A fitted model's guesses (not simulated directly):

- VMgCs2Cl6 (space group P-3m1): ML-r2SCAN+U+rVV10 CBM effective mass 10.0 m_0
- Nb9VO25 (space group I-4): ML-DFT (r2SCAN) CBM effective mass 1.49 m_0
- Cs2BrCl5 (space group P21/m): ML-r2SCAN+rVV10 CBM effective mass 2.43 m_0
- HfMgN2 (space group Pmm2): ML-HSE06 with spin-orbit coupling where it matters, over all directions CBM effective mass 0.39 m_0
- GaAl7Np8O32 (space group R3): ML-DFT (r2SCAN) CBM effective mass 14.3 m_0
- BeCuCsS2 (space group Cmme): ML-DFT (r2SCAN) CBM effective mass 0.52 m_0
- C13H14Sb2O6 (space group P1): ML-r2SCAN+rVV10 CBM effective mass 4.4 m_0
- Na3Bi2LaS6 (space group C2/m): ML-DFT (r2SCAN) CBM effective mass 0.65 m_0
- C6H18O8P2Zn (space group C2/c): ML-r2SCAN+rVV10 CBM effective mass 0.96 m_0
- InLa2N3 (space group Pm): ML-HSE06 with spin-orbit coupling where it matters, over all directions CBM effective mass 0.49 m_0
- TiK2N2 (space group Immm): ML-r2SCAN+rVV10 CBM effective mass 0.80 m_0
- C6H3K2N3O7 (space group P21): ML-r2SCAN+rVV10 CBM effective mass 10.4 m_0
- Rb2NaNpS4 (space group P2/m): ML-r2SCAN+rVV10 CBM effective mass 6.3 m_0
- Cd2AlBa4O2F11 (space group P-1): ML-r2SCAN+rVV10 CBM effective mass 0.58 m_0
- Cu4Rb3KF12 (space group P2/m): ML-r2SCAN+U CBM effective mass 5.2 m_0
- BePt2Br3F7 (space group P3121): ML-DFT (r2SCAN) CBM effective mass 3.4 m_0